ML-r2SCAN+rVV10 with HSE06 band edges predicts that I-42m Cu2ZnGeS4(110) on P63/mmc ScAl3C3(0001) has an Ev(Cu2ZnGeS4) - Ev(ScAl3C3) of -1.03 eV.